Task: estimate the ML-r²SCAN result for Sr$_{4}$Pd$_{4}$Si (space group P4$_{2}$/n, no. 86).
Answer: reflectivity at 450 nm 41 %

Task: estimate the ML-r²SCAN result for Co2Zn15In2 (space group R-3m).
Answer: reflectivity at 450 nm 69 %

Task: estimate the ML-r²SCAN result for Sr$_{2}$InCr (space group P2$_{1}$/m, no. 11).
Answer: reflectivity at 450 nm 45 %

Task: estimate the ML-r²SCAN result for NaSmNb4N6 (space group P-6m2).
Answer: reflectivity at 450 nm 39 %

Task: estimate the ML-r²SCAN result for ScCo$_{2}$PtB (space group P4/mmm, no. 123).
Answer: reflectivity at 450 nm 50 %

Q: What does ML-r²SCAN give for Sr$_{6}$Hf$_{12}$Ni$_{3}$Pd$_{3}$N$_{16}$ (space group P6$_{3}$/mmc, no. 194)?
A: The reflectivity at 450 nm is 31 %.

Q: What does ML-r²SCAN give for AgO$_{8}$ (space group C2/m, no. 12)?
A: The reflectivity at 450 nm is 15 %.

Task: estimate the ML-r²SCAN result for Y$_{4}$AgGa$_{3}$ (space group P2$_{1}$/m, no. 11).
Answer: reflectivity at 450 nm 39 %